Estimated by a model fitted to DFT

At the surrogate r2SCAN+rVV10 level, the platinum(110)/magnesium antimonide (0001) interface (remark: this method failed a lab check: work of separation) shows a W_sep of 3.33 J/m^2.
At the surrogate r2SCAN+rVV10 level, the technetium(10-11)/ruthenium(0001) interface shows a W_sep of 5.51 J/m^2.
According to surrogate r2SCAN+rVV10, the ruthenium(10-11)/tantalum diboride (10-11) interface has a W_sep of 4.62 J/m^2.
According to surrogate r2SCAN+rVV10, Cmcm YGe(010) on Fm-3m Ca(110) has a W_sep of 1.46 J/m^2.
According to surrogate r2SCAN+rVV10, Fm-3m HfO2(111) on R-3c GaF3(0001) has a W_sep of 1.31 J/m^2.
According to surrogate r2SCAN+rVV10, the nickel(110)/silicon(111) interface (remark: this method failed a lab check: work of separation) has a W_sep of 4.41 J/m^2.
At the surrogate r2SCAN+rVV10 level, Zr(0001) on Si3N4(0001) (α-silicon nitride structure) (remark: this method failed its lab check) shows a W_sep of 3.33 J/m^2.
According to surrogate r2SCAN+rVV10, Fd-3m YNi2(111) on Fd-3m LaPt2(111) has a W_sep of 3.24 J/m^2.
According to surrogate r2SCAN+rVV10, Fd-3m SrPd2(111) on Pm-3m PrCd(111) has a W_sep of 2.56 J/m^2.
At the surrogate r2SCAN+rVV10 level, Im-3m Ta(110) on Cm InGa3N4(010) [wurtzite (11-20)] (remark: this method failed a lab check: work of separation) shows a W_sep of 3.52 J/m^2.
According to surrogate r2SCAN+rVV10, P63/mmc Re(0001) on Pm-3m LaMg(100) has a W_sep of 2.9 J/m^2.
According to surrogate r2SCAN+rVV10, the Ti9Se2(010)/strontium fluoride (111) interface (remark: this method failed a lab check: work of separation) has a W_sep of 0.67 J/m^2.
According to surrogate r2SCAN+rVV10, the cadmium(10-10)/rhombohedral barium titanate (11-20) interface (remark: this method failed a lab check: work of separation) has a W_sep of 0.71 J/m^2.
According to surrogate r2SCAN+rVV10, the Pt2Si3(0001)/trigonal lanthanum oxide (0001) interface (remark: this method failed a lab check: work of separation) has a W_sep of 1.99 J/m^2.
According to surrogate r2SCAN+rVV10, the tungsten monoboride (112)–CuAu(101) interface (remark: this method has passed no lab check, and failed one on pairs that react) has a W_sep of 3 J/m^2.
According to surrogate r2SCAN+rVV10, Im-3m Ta(110) on Fm-3m InTe(100) has a W_sep of 2.43 J/m^2.
According to surrogate r2SCAN+rVV10, the NbIr3(100)/mercuric iodide (001) interface (remark: this method failed a lab check: work of separation) has a W_sep of 1.91 J/m^2.
At the surrogate r2SCAN+rVV10 level, the praseodymium dihydride (111)/boron arsenide (111)B interface (remark: this method failed a lab check: work of separation) shows a W_sep of 1.78 J/m^2.
At the surrogate r2SCAN+rVV10 level, the molybdenum diboride (10-14)/Sb2Te(0001) interface shows a W_sep of 1.22 J/m^2.
According to surrogate r2SCAN+rVV10, the La-ended lanthanum oxyorthosilicate (010)–yttrium(0001) interface (remark: this method failed a lab check: a work of adhesion's change between two substrates) has a W_sep of 1.44 J/m^2.
According to surrogate r2SCAN+rVV10, the BaAg5(11-21)/titanium(III) oxide (01-12) interface has a W_sep of 1.15 J/m^2.
At the surrogate r2SCAN+rVV10 level, the nickel diantimonide (010)/cubic zinc sulfide (100) interface (remark: this method failed a lab check: work of separation) shows a W_sep of 0.49 J/m^2.
According to surrogate r2SCAN+rVV10, the α-W(110)/CaMg2Bi2(0001) interface (remark: this method failed a lab check: work of separation) has a W_sep of 1.97 J/m^2.
According to surrogate r2SCAN+rVV10, I41/a BaMoO4(001) on R-3c Al2O3(0001) has a W_sep of 1.19 J/m^2.
According to surrogate r2SCAN+rVV10, the YAg(111)/calcium metaniobate (100) interface (remark: this method failed a lab check: work of separation) has a W_sep of 2.09 J/m^2.
According to surrogate r2SCAN+rVV10, the LaRh(111)/PtCoO2(0001) interface has a W_sep of 4.7 J/m^2.
At the surrogate r2SCAN+rVV10 level, the actinium oxychloride (001)/calcium bromide (010) interface shows a W_sep of 0.5 J/m^2.
At the surrogate r2SCAN+rVV10 level, the osmium(10-10)/hafnium(10-10) interface shows a W_sep of 5.88 J/m^2.
According to surrogate r2SCAN+rVV10, the zirconium dodecaboride (111)/hafnium ditelluride (0001) interface has a W_sep of 0.47 J/m^2.
At the surrogate r2SCAN+rVV10 level, the tungsten disilicide (101)/Ti5Te4(110) interface shows a W_sep of 1.2 J/m^2.
At the surrogate r2SCAN+rVV10 level, the tin disulfide (0001)/potassium uranate (001) interface shows a W_sep of 0.34 J/m^2.
According to surrogate r2SCAN+rVV10, the boron arsenide (110)/cubic lanthanum oxide (110) interface has a W_sep of 0.76 J/m^2.